Crystal & Symmetry & Functional & Shear modulus [GPa] \\
\hline
orthorhombic Tm2Be2CdS6 & Cmc2_1, orthorhombic & ML-r2SCAN & 36.5 \\
tetragonal BeAu4 & I4/m, tetragonal & ML-r2SCAN & 26.2 \\
triclinic Ge2Te6PdRh & P-1, triclinic & ML-r2SCAN & 16.1 \\
LiPd5Te & P4/mmm & ML-r2SCAN+rVV10 & 45.9 \\